However they are worded, all statements below give machine-learned estimates of the named method's results, not calculations or measurements. Some random noise has been added.

The short answer is that the ML-estimated r2SCAN work of adhesion (energy per area to part the interface into relaxed surfaces, leaving the impurity where the energy is lower) for the Ag(001)/SiO2(0001) (quartz structure) interface after the addition of 7.8e14 S atoms per square centimetre (remark: not checked against measurements) is 0.0 J/m2.
The ML-estimated r2SCAN value of the film-substrate work of separation (including relaxation, with the impurity remaining on the surface where it is more stable) for the Sc(0001)/B-ended ZrB2(0001) (aluminium diboride structure) interface after the addition of N at a dose of 1.2e15 cm^-2 (remark: not checked against measurements) is 2.1 J/m2.
Note on Zr-ended aluminium diboride-type ZrB2(0001) coated with TiN(001), with 1.2e15 atoms/cm² of Mg at the boundary (remark: this method has passed no lab check, and failed one on pairs that react): work of adhesion (energy per area to part the interface into relaxed surfaces, leaving the impurity where the energy is lower) with ML-estimated r2SCAN+rVV10 is 1.4 J/m2.
With the ML-estimated r2SCAN+rVV10 functional, the relaxed film-substrate work of separation for Al3Sc(111) on rock salt-type HfC(001) with 4.7 Zr atoms per square nanometre where the two meet (remark: this method has passed no lab check, and failed one on pairs that react) works out to about 2.9 J/m².
The ML-estimated r2SCAN functional places the relaxed film-substrate work of separation for Ag(111) on Co2Si-type Ni2Si(210) with 9.7 atoms of O per square nanometre between them (remark: not checked against measurements) at 0.6 J/m2.
We report the ML-estimated r2SCAN relaxed work of separation for Au(111) on Nb-ended aluminium diboride-type NbB2(0001) with F at a coverage of 1/2 ML between them (remark: not checked against measurements) as about 1.14 J/m2.
The ML-estimated r2SCAN relaxed separation energy per unit area for La(001) on GaN(11-20) (wurtzite structure) with C at an areal density of 1.8 nm^-2 trapped beneath the film (remark: not checked against measurements) is 2.1 J/m2.
Question: For Sn(100) on lithium niobate-type LiNbO3(11-20) with F at 10.6 atoms per nm² where the two meet (remark: this method failed a lab check: a work of adhesion's change between two substrates), what is the relaxed work of separation (cost per unit area of detaching the film, with the impurity on the more favourable face) in ML-estimated r2SCAN+rVV10? Answer: 1.30 J/m².
We consider Ag(111)/rutile-type GeO2(101) with an amount of F equivalent to 0.83 ML between film and substrate (remark: this method failed a lab check: a work of adhesion's change between two substrates), for which the ML-estimated r2SCAN+rVV10 relaxed work of separation (impurity left on the energetically preferred surface) is about 1.76 J/m².
ML-estimated r2SCAN+rVV10 predicts the relaxed work of separation (cost per unit area of detaching the film, with the impurity on the more favourable face) for Zn(0001) deposited over C at 13.5 atoms per nm² on FeB-type HfSi(111) (remark: this method has passed no lab check, and failed one on pairs that react) to be 1.1 J/m².
Modelling Tl(0001) in contact with ζ-Fe2N-type W2C(101) across an interface containing an amount of O equivalent to 0.31 ML (remark: this method has passed no lab check, and failed one on pairs that react) with ML-estimated r2SCAN+rVV10, one finds that the work of separation (relaxed separated slabs minus the joined interface, per unit area, with the impurity on its preferred side) is 1.30 J/m².
[ML-estimated r2SCAN] The work of adhesion (energy per area to part the interface into relaxed surfaces, leaving the impurity where the energy is lower) for the Ag(001)/Al-ended Ti2AlC(0001) (211 MAX structure) interface after the addition of N at a coverage of 0.91 ML (remark: not checked against measurements) is 2.0 J/m².
Modelling the Au(111)/rutile-type SnO2(110) interface with a sheet density of 3.5e14 F atoms per cm² (remark: this method failed a lab check: a work of adhesion's change between two substrates) with ML-estimated r2SCAN+rVV10, one finds that the separation energy per unit area (after relaxation, impurity kept on the side that minimizes the energy) is about 1.9 J/m2.
